Formula; Symmetry; System; Method; Filled surface states above valence top [eV]
Al5Ga5Cu6Si4S20; Fmmm; (001) surface; ML-r²SCAN; 0.217
B2SiO5; Pnnm; (211) slab; ML-r²SCAN; 0.97
Fe2O3; Pbcn; (100) surface; ML-r2SCAN+U; 0.209
Sn5Sr3Ba2F30; R-3; (11-20) slab; ML-r²SCAN; 0.368
BaZrAs2O8; I-4m2; (116) slab; ML-r²SCAN; 0.58
RhTlF6; R-3; (10-14) slab; ML-r²SCAN; 0.242
LaSr2PO6; P2_1/c; (10-1) slab; ML-r²SCAN; 0.255
Ba5TeS4; Immm; (100) slab; ML-r2SCAN+rVV10; 0.160